Estimates from a network trained on simulations (not simulated directly)

SrScGa2N2 in Pm by ML-r²SCAN => permittivity at 633 nm (ε2) 7
LiTa7Cd2P14Rh7 in R-3 by ML-r²SCAN => permittivity at 633 nm (ε2) 19
Ca7Ho21InCo7Ag3 in Cm by ML-r²SCAN => permittivity at 633 nm (ε2) 18
ZrNb2Ga4 in I4/mmm by ML-r²SCAN => permittivity at 633 nm (ε2) 20
Ni2AgGa in Cmcm by ML-r²SCAN => permittivity at 633 nm (ε2) 15
Ca8NbIn2W3Au3 in R3m by ML-r²SCAN => permittivity at 633 nm (ε2) 16
CaIr2B2N in I4/mmm by ML-r²SCAN => permittivity at 633 nm (ε2) 12
ordered Ba0.5Ca0.5PtSn in P-3m1 by ML-r²SCAN => permittivity at 633 nm (ε2) 12
Ru2IrGe4 in C2/m by ML-r²SCAN => permittivity at 633 nm (ε2) 15
TiMn4Al8 in I4/mmm by ML-r²SCAN => permittivity at 633 nm (ε2) 19
Cu8Ni12W5 in R-3m by ML-r²SCAN => permittivity at 633 nm (ε2) 25
La2NiPt3Ge4 in P-4m2 by ML-r²SCAN => permittivity at 633 nm (ε2) 13